SrTa<sub>9</sub>O<sub>4</sub> (Pm-3m), neutral point defect V<sub>Ta</sub>, under tantalum-rich conditions / ML-DFT (r2SCAN) / formation enthalpy 1.8 eV
Ti<sub>3</sub>NiAl<sub>2</sub>Te (Fd-3m), neutral point defect V<sub>Ni</sub>, under nickel-rich conditions / ML-DFT (r2SCAN) / formation enthalpy 2.7 eV
Rb<sub>2</sub>BiPaO<sub>6</sub> (P23), neutral point defect V<sub>O</sub>, under oxygen-rich conditions / ML-DFT (r2SCAN) / formation enthalpy 1.6 eV
SnGe<sub>2</sub>I<sub>6</sub> (C2/m), neutral point defect V<sub>Ge</sub>, under germanium-rich conditions / ML-r²SCAN+rVV10 / formation enthalpy 1.2 eV
Ba<sub>5</sub>Pt<sub>2</sub>Ga<sub>2</sub>O<sub>5</sub> (P4/nmm), neutral point defect V<sub>O</sub>, under oxygen-rich conditions / ML-DFT (r2SCAN) / formation enthalpy 5.0 eV
Ba<sub>16</sub>Ag<sub>2</sub>Pd<sub>10</sub>Au<sub>9</sub> (Pm), neutral point defect V<sub>Au</sub>, under gold-rich conditions / ML-DFT (r2SCAN) / formation enthalpy 1.1 eV
CaLa<sub>4</sub>Y<sub>3</sub>NiRh<sub>12</sub> (P-4m2), neutral point defect V<sub>La</sub>, under lanthanum-rich conditions / ML-DFT (r2SCAN) / formation enthalpy 4.0 eV
Cs3Hf3Bi4Pd4Au3 (I222), neutral Hf vacancy, Hf-rich / ML-DFT (r2SCAN) / formation enthalpy 2.8 eV
Zn<sub>2</sub>AlTaO<sub>6</sub> (Fm-3m), neutral point defect V<sub>Zn</sub>, under zinc-rich conditions / ML-DFT (r2SCAN) / formation enthalpy 5.6 eV
Zr<sub>3</sub>Ti<sub>3</sub>Mn<sub>6</sub>V<sub>3</sub>Ga (Pmmm), neutral point defect Vac<sub>Mn</sub>, under manganese-rich conditions / ML-DFT (PBEsol) / formation enthalpy 2.1 eV
HfTa<sub>4</sub>V<sub>11</sub>W<sub>12</sub> (P-31m), neutral point defect Vac<sub>W</sub>, under tungsten-rich conditions / ML-DFT (r2SCAN) / formation enthalpy 3.5 eV
MgGeSe<sub>2</sub> (R-3m), neutral point defect V<sub>Se</sub>, under selenium-rich conditions / ML-DFT (r2SCAN) / formation enthalpy 2.8 eV